ML-r²SCAN+rVV10 with HSE06 band edges predicts that the Ag (001)/SiO₂ (0001) (quartz type) interface has an electron barrier height of 1.93 eV.
ML-r²SCAN+rVV10 with HSE06 band edges gives the Ir (001)/fluorite-type BaF₂ (110) interface an electron barrier height of 4.33 eV.
ML-r²SCAN+rVV10 with HSE06 band edges gives the Tl (0001)/K2NiF4-type Sr₂TiO₄ (001) interface an electron barrier height of 0.93 eV.
ML-r²SCAN+rVV10 with HSE06 band edges predicts that the Ga (010)/wurtzite-type ZnO (112̄0) interface has an electron barrier height of -0.11 eV.